Output of a DFT surrogate for materials that may not exist

ML-HSE06 on a learned potential's paths run on HgWO4 (mercury tungstate) in No. 88, Hg_i diffusion, ion charge: 2, path: the easiest finished: migration barrier = 0.5 eV
ML-r2SCAN+rVV10 run on Os (0001) deposited on α-MoB-structured MoB (110) (remark: this method failed a lab check) finished: work of separation = 4.7 J/m²